Estimates for ideal, clean interfaces

Calculations on CdSe(100) [F-43m] with a LiI(100) [Fm-3m] overlayer with ML-estimated r²SCAN+rVV10 yield a work of separation of 0.51 J m-2.